These calculated values have been blurred a little, so none is exact

Crystal, Symmetry, Case, Theory, Remark, Result
beta-Si3N4, P63/m, Hf on Si's site next to a vacancy of Si, approximate HSE06 hybrid DFT, the host may rearrange around Hf_Si–v_Si(-1); Hf_Si–v_Si can rearrange into a lower defect; v_Si can rearrange into a lower defect, "pairing energy ((Hf_{Si}–Vac_{Si})⁻ formed from Hf_{Si}⁰ + Vac_{Si}⁻, isolated defects minus complex) 1.31 eV"
monoclinic ZrO2, P2_1/c, Ca atom occupying a Zr lattice site complexed with a C atom occupying an O lattice site (Ca_{Zr}–C_{O}), approximate HSE06 hybrid DFT, -, "pairing energy ((C_{O}–Ca_{Zr})⁻ formed from C_{O}⁺ + Ca_{Zr}²⁻, isolated defects minus complex) 0.89 eV"
HfSiO4, I4_1/amd, N atom occupying an O lattice site complexed with a F atom occupying an O lattice site (N_{O}–F_{O}), approximate HSE06 hybrid DFT, -, (3+/2+) CTL above the VBM 0.21 eV
alpha-quartz SiO2, P3221, Al on Si's site next to Mg on Si's site, approximate HSE06 hybrid DFT, -, "pairing energy ((Al_{Si}–Mg_{Si})²⁻ formed from Al_{Si}⁻ + Mg_{Si}⁻, isolated defects minus complex) -0.2 eV"
SnO2, P4_2/mnm, "diffusion of interstitial W, rutile, q=+3, unpaired electrons: 1", approximate r2SCAN meta-GGA, "r2SCAN's barrier changed by +0.36 eV from the smaller supercell to the larger, so it may not be converged in the cell's size; In r2SCAN, at the lowest form, a mostly filled level lies 0.40 eV above the host's conduction edge, so with that method's gap the defect may not hold this charge there", migration energy in the (0 0 1) plane 1.94 eV
rhombohedral AlLaO3, -, H interstitial complexed with a Si atom occupying an Al lattice site (H_{i}–Si_{Al}), approximate HSE06 hybrid DFT, Si_Al–H_i(+2) is lower with its parts further apart, "pairing energy ((Si_{Al}–H_{i})²⁺ formed from Si_{Al}⁺ + H_{i}⁺, isolated defects minus complex) 0.12 eV"
alpha-Al2O3, R-3c, N on O's site next to a vacancy of O, approximate HSE06 hybrid DFT, -, (0/-) CTL above the VBM 4.65 eV
wurtzite AlN, P63mc, Be on Al's site next to Ca on Al's site, approximate HSE06 hybrid DFT, -, "pairing energy ((Be_{Al}–Ca_{Al})⁰ formed from Be_{Al}⁰ + Ca_{Al}⁰, isolated defects minus complex) 0.95 eV"